Surrogate-model predictions

Task: estimate the ML-predicted r2SCAN+rVV10 result for Pnma IrSi(010) on I41/a SrMoO4(101) (remark: this method failed a lab check: work of separation).
Answer: work of separation 0.9 J/m²

Task: estimate the ML-predicted r2SCAN+rVV10 result for a hcp Os(10-11)/monoclinic LuNbO4(22-1) stack (remark: this method failed a lab check: work of separation).
Answer: work of separation 1.8 J/m²